Surrogate-model predictions

HfO2 (Pca21), Ti occupying one Hf site and Cd occupying one Hf site side by side | estimated HSE06 (remark: shallow levels aren't counted) | energy of the +2/+1 transition below the conduction band bottom: 5.71 eV